{"compound": "a-B78Nb12Si10", "method": "ML-r2SCAN meta-GGA", "remark": "a learned potential made the glass", "density (d) [g cm⁻³]": 5.22}
{"compound": "amorphous Cu30Hf16W54 alloy", "method": "ML-r2SCAN meta-GGA", "remark": "a learned potential made the glass", "density (d) [g cm⁻³]": 15.48}
{"compound": "a-In0.36Ga0.26W0.24Zn0.14O1.79", "method": "ML-r²SCAN+rVV10", "remark": "a learned potential made the glass", "density (d) [g cm⁻³]": 6.30}
{"compound": "a-As23Ge51Te26", "method": "ML-r²SCAN+rVV10", "remark": "a learned potential made the glass", "density (d) [g cm⁻³]": 5.33}
{"compound": "a-Ge3Sb34Te63", "method": "ML-r²SCAN+rVV10", "remark": "a learned potential made the glass", "density (d) [g cm⁻³]": 5.83}
{"compound": "a-Zr0.63Al0.15Sc0.13Mg0.09O1.77", "method": "ML-r²SCAN+rVV10", "remark": "a learned potential made the glass", "density (d) [g cm⁻³]": 4.87}
{"compound": "a-SiAlZrOxNy (Si:Al:Zr = 48:37:15, O:N = 87:13)", "method": "ML-r²SCAN+rVV10", "remark": "a learned potential made the glass", "density (d) [g cm⁻³]": 3.15}
{"compound": "amorphous Sn35Te65", "method": "ML-r²SCAN+rVV10", "remark": "a learned potential made the glass", "density (d) [g cm⁻³]": 5.98}
{"compound": "a-B28Si69Zr3", "method": "ML-r2SCAN meta-GGA", "remark": "a learned potential made the glass", "density (d) [g cm⁻³]": 4.09}
{"compound": "a-HfAlSiOxNy (Hf:Al:Si = 48:35:17, O:N = 55:45)", "method": "ML-r²SCAN+rVV10", "remark": "a learned potential made the glass", "density (d) [g cm⁻³]": 6.84}
{"compound": "a-Mg27Si21Te52", "method": "ML-r²SCAN+rVV10", "remark": "a learned potential made the glass", "density (d) [g cm⁻³]": 4.17}
{"compound": "a-Ba0.62Sr0.38O", "method": "ML-r²SCAN+rVV10", "remark": "a learned potential made the glass", "density (d) [g cm⁻³]": 5.13}